| compound | space group | functional | result |
|---|---|---|---|
| Rb2KIrCl6 | I4/m | ML-r2SCAN+SOC | spin-splitting energy ΔE (CB) 0 meV |
| SrCa3La2Ag2Te8 | C2 | ML-r2SCAN+rVV10 | predicted volume deformation potential of the minimum direct band gap 2.2 eV |
| Li2BiAcSe4 | P21/m | ML-r2SCAN+rVV10 | E_coh 4.0 eV per atom |
| KSr2Nb3O9 | P-3m1 | ML-r²SCAN | plasmonic quality factor −ε1/ε2 at 633 nm 1.0 |